Estimated by a model fitted to DFT

With surrogate r²SCAN, we obtain for Yᵢ diffusion in wurtzite zinc oxide (charge state +3) a migration barrier of 1.23 eV.

Calculations on P on Ge's site next to interstitial Ni in diamond-cubic Ge (space group Fd-3m) with surrogate HSE06 yield a binding energy (neutral pair from neutral constituents, positive means attraction) of 0.02 eV.

Calculations on Ag on Si's site next to interstitial Si in diamond cubic Si (space group Fd-3m) with estimated HSE06 yield a binding energy (Fermi energy at the valence band edge, positive means attraction) of 2.28 eV.

Calculations on Zr on Zn's site next to a vacancy of O in InGaZnO4 (space group P2/m) (an ordered alloy) with surrogate HSE06 yield a binding energy (Zr_Zn•• + V_O•• → (Zr_Zn–V_O)••••, positive means attraction) of -1.26 eV.

Calculations on Mn_Si–V_Si in disilicon dinitride oxide (space group Cmc2₁) with surrogate HSE06 yield a binding energy (Mn_Si′′ + V_Si′′′′ → (Mn_Si–V_Si)′′′′′′, positive means attraction) of -2.47 eV.

With ML-estimated r²SCAN, we obtain for Nᵢ diffusion in bixbyite yttrium oxide (charge state +3) a migration barrier of 1.1 eV.

Calculations on N on Si's site next to Ti on C's site in 3C-SiC (space group F-43m) with surrogate HSE06 yield a binding energy (N_Si• + Ti_C× → (N_Si–Ti_C)•, positive means attraction) of 1.94 eV.

With surrogate HSE06, we obtain for Cl on C's site next to interstitial O in C (space group Fd-3m) a binding energy (neutral pair from neutral constituents, positive means attraction) of 4.62 eV.

Calculations on Zr migration by the interstitial mechanism in SrTiO3 (space group I4/mcm) (tetragonal, charge +2) with ML-estimated HSE06 yield a migration barrier of 1.84 eV.

Calculations on C_O–V_Ge in alpha-quartz germanium dioxide with ML-estimated HSE06 yield a binding energy (C_O••• + V_Ge× → (C_O–V_Ge)•••, positive means attraction) of 8.78 eV.

Calculations on S_O–V_O in C-type scandium oxide with ML-predicted HSE06 yield a binding energy (S_O•• + V_O•• → (S_O–V_O)••••, positive means attraction) of -0.13 eV.

Calculations on Siᵢ diffusion in rhombohedral yttrium oxyfluoride (charge state +4) with surrogate r²SCAN yield a migration barrier of 2.15 eV.

With ML-predicted HSE06, we obtain for F_O–O_Si in quartz (silica) (space group P3₂21) a binding energy (F_O• + O_Si× → (F_O–O_Si)•, positive means attraction) of 2.37 eV.

Calculations on Si on W's site next to interstitial Ni in 2H-WSe2 (space group P63/mmc) with ML-estimated HSE06 yield a binding energy (Fermi energy at mid-gap, positive means attraction) of 1.18 eV.

Calculations on Ga on N's site next to Li on B's site in h-BN (space group P63/mmc) with ML-estimated HSE06 (remark: shallow levels aren't counted) yield a transition level (4+/3+) above Ev of 0.11 eV.

With ML-predicted HSE06, we obtain for F_As–Mg_B in cubic boron arsenide (remark: shallow levels aren't counted) a donor level (+/0) above Ev of 0.75 eV.

Calculations on Ga_As–Nb_Ga in zincblende gallium arsenide with estimated HSE06 (remark: shallow levels aren't counted) yield a donor level (+/0) below Ec of 1.25 eV.

Calculations on V_N-mediated Be_N diffusion in WC-type tantalum nitride with ML-predicted r²SCAN yield a migration barrier of 4.43 eV.

With surrogate HSE06, we obtain for Mo_Ga–Sn_Ga in beta-gallium oxide a binding energy (Mo_Ga•• + Sn_Ga• → (Mo_Ga–Sn_Ga)•••, positive means attraction) of -0.72 eV.

Calculations on Ga_Sb–Clᵢ in cubic gallium antimonide with ML-estimated HSE06 (remark: shallow levels aren't counted) yield an acceptor level (0/-) above Ev of 0.17 eV.

Calculations on N on O's site next to Sn on Al's site in α-Al2O3 (space group R-3c) with estimated HSE06 yield a binding energy (Fermi energy at mid-gap, positive means attraction) of 1.25 eV.

With ML-HSE06, we obtain for Ti_Zr–Niᵢ in m-zirconia (remark: shallow levels aren't counted) an acceptor level (0/-) above Ev of 3.73 eV.

With estimated HSE06, we obtain for La_Hf–Crᵢ in o-hafnium oxide (space group Pca2₁) a binding energy (La_Hf′ + Crᵢ′′′ → (La_Hf–Crᵢ)′′′′, positive means attraction) of 0.13 eV.

Calculations on Te migration by the interstitial mechanism in HfSiO4 (space group I41/amd) (zircon-type, charge 0) with ML-estimated HSE06 yield a migration barrier of 0.35 eV.

Calculations on W_In–V_P in zincblende indium phosphide with ML-estimated HSE06 yield a binding energy (W_In•• + V_P• → (W_In–V_P)•••, positive means attraction) of 0.15 eV.

Calculations on Mo_Al–N_As in zincblende aluminum arsenide (space group F4̄3m) with ML-predicted HSE06 (remark: shallow levels aren't counted) yield an acceptor level (0/-) below Ec of 0.42 eV.

Calculations on B_Al–Clᵢ in rhombohedral lanthanum aluminate (space group R3̄c) with ML-estimated HSE06 yield a binding energy (B_Al• + Clᵢ• → (B_Al–Clᵢ)••, positive means attraction) of 1.14 eV.

With estimated HSE06, we obtain for Fᵢ–Hᵢ in HZO (space group Pc) (modeled as an ordered alloy) a binding energy (Fᵢ′ + Hᵢ′ → (Fᵢ–Hᵢ)′′, positive means attraction) of 0.23 eV.

Calculations on S on Ge's site next to interstitial F in zinc-blende SiGe (space group F-43m) (an ordered alloy) with surrogate HSE06 yield a binding energy (Fermi energy at the conduction band edge, positive means attraction) of 0.65 eV.

With surrogate r²SCAN, we obtain for Pᵢ diffusion in anatase titanium dioxide (charge state +3) a migration barrier of 1.68 eV.

With ML-estimated HSE06, we obtain for Al_In–Na_In in bixbyite indium oxide (space group Ia3̄) a binding energy (Al_In× + Na_In× → (Al_In–Na_In)×, positive means attraction) of 0.57 eV.

With ML-estimated HSE06, we obtain for Ca on Al's site next to Lu on Al's site in wurtzite AlN (space group P63mc) a binding energy (neutral pair from neutral constituents, positive means attraction) of 0 eV.